# A fitted model's guesses for materials that may not exist

| Crystal | Space group | Functional | Phonon-limited resistivity at 300 K [μΩ cm] |
|---|---|---|---|
| Ag5GaSi | #123 | ML-PBEsol + SOC | 8.8 |